These calculated values have been blurred a little, so none is exact

wurtzite GaN, F_{i}-Be_{Ga} pair; approximate HSE06 (remark: Be_Ga–F_i can rearrange into a lower defect); acceptor ionization energy (1−/0) 1.31 eV
monoclinic ZrO2 (space group P2_1/c, #14), F_{O}-C_{O} pair; approximate HSE06; E(1−/5+) - E_VBM 3.36 eV
Ge (space group Fd-3m, #227), Au_{i} diffusion, diamond-cubic, q = +1; approximate HSE06; 3D migration barrier 0.25 eV
zinc-blende InP (space group F-43m, #216), Sn_{In}-Be_{In} pair; approximate HSE06; E_bind (neutral defects, positive means attraction) 1.71 eV
Al2O3 (space group R-3c, #167), Pd_{i} diffusion, corundum, q = +2, unpaired electrons: 2; approximate HSE06 (remark: If the spin changes on the way, to 0 unpaired electrons, the barrier in r2SCAN could be as low as 2.42 eV; If the spin changes on the way, to 0 unpaired electrons, the barrier in HSE06 could be as low as 2.41 eV); 3D migration barrier 3.35 eV
Si-I, H_{i}-C_{i} pair; approximate HSE06; acceptor ionization energy (1−/0) 0.82 eV
SiC (space group P63mc), Mo migration by the interstitial mechanism, 4H, charge +1, unpaired electrons: 1; approximate r2SCAN; ΔEm for migration in the (0 0 1) plane 3.52 eV
polar orthorhombic HfO2 (space group Pca2_1, #29), V_{O}-Ti_{Hf} pair; approximate HSE06; E_bind (EF at midgap, positive means attraction) 0.96 eV
rutile SnO2, N_{O}-N_{O} pair; approximate HSE06; E_bind (neutral defects, positive means attraction) -0.29 eV
MgO (space group Fm-3m), Na on Mg's site next to Na on Mg's site; approximate HSE06; acceptor ionization energy (1−/0) 0.84 eV
CaF2 (space group Fm-3m, #225), V_{Ca}-mediated Mg_{Ca} diffusion, fluorite-type, q = -2; approximate r2SCAN; 3D migration barrier 1.29 eV
zinc-blende GaAs (space group F-43m), Cu on Ga's site next to Mg on Ga's site; approximate HSE06; E_bind ((Cu_{Ga}-Mg_{Ga})[2−] formed from Cu_{Ga}[1−] + Mg_{Ga}[1−], positive means attraction) -0.05 eV
tetragonal GeO2, H_{i}-V_{Ge} pair; approximate HSE06 (remark: the host may rearrange around v_Ge–H_i(+1); v_Ge–H_i can rearrange into a lower defect; v_Ge(0) can rearrange into a lower defect; the host may rearrange around v_Ge(0); v_Ge can rearrange into a lower defect); E_bind ((V_{Ge}-H_{i})[1+] formed from V_{Ge}[0] + H_{i}[1+], positive means attraction) 1.77 eV
GaSb-I, V_{Ga}-Si_{Sb} pair; approximate HSE06 (remark: Si_Sb–v_Ga can rearrange into a lower defect); E_bind ((Si_{Sb}-V_{Ga})[1−] formed from Si_{Sb}[1−] + V_{Ga}[1−] + h⁺, positive means attraction) 0.01 eV
CuAu-I ordered In0.5Ga0.5As, Zn_{Ga}-Te_{As} pair, an ordered alloy; approximate HSE06; E_bind (EF at the CBM, positive means attraction) 0.05 eV
Y2O3 (space group Ia-3, #206), Cu_{i} diffusion, bixbyite, q = +1; approximate HSE06 (remark: The test that the top is a first-order saddle didn't settle); 3D migration barrier 0.4 eV
beta-Si3N4 (space group P63/m), Mg on Si's site next to P on Si's site; approximate HSE06; E_bind (neutral defects, positive means attraction) 5.23 eV
zinc-blende Si0.5Ge0.5, F_{i}-Sn_{Ge} pair, an ordered alloy; approximate HSE06 (remark: Sn_Ge(0) can rearrange into a lower defect; F_i can rearrange into a lower defect); E_bind (EF at the CBM, positive means attraction) -0.25 eV
Si2N2O (space group Cmc21), N on O's site next to a vacancy of O; approximate HSE06; E_bind ((N_{O}-V_{O})[2+] formed from N_{O}[0] + V_{O}[2+], positive means attraction) -0.08 eV
wurtzite AlN, O_{N}-Ge_{Al} pair; approximate HSE06; E_bind ((Ge_{Al}-O_{N})[2−] formed from Ge_{Al}[1−] + O_{N}[1−], positive means attraction) 1.93 eV
β-Ga2O3, Zn_{Ga}-Fe_{Ga} pair; approximate HSE06; E(1+/2+) - E_VBM -0.1 eV
tetragonal SrTiO3 (space group I4/mcm), vacancy of Sr next to interstitial H; approximate HSE06 (remark: sensitive to the host's soft mode; the perfect host can distort, which the reference lacks; the host may rearrange around v_Sr–H_i(+1)); E_CBM - E(1−/1+) 3.1 eV
low quartz (SiO2), Li_{i}-Zr_{Si} pair; approximate HSE06; E_bind (neutral defects, positive means attraction) 1.18 eV
HfSiO4 (space group I4_1/amd, #141), V_{Hf}-P_{Si} pair; approximate HSE06 (remark: the host may rearrange around P_Si–v_Hf(+1); P_Si–v_Hf can rearrange into a lower defect); E(1−/1+) - E_VBM 1.33 eV